K2ZnSi2O6 in Fdd2, orthorhombic | ML-DFT-HSE06 | bandgap calculated with spin–orbit coupling (SOC): 5.89 eV
HfZrCuAg4Pt5 in P1 | ML-DFT-r2SCAN | μ_0M_s: 0.024 T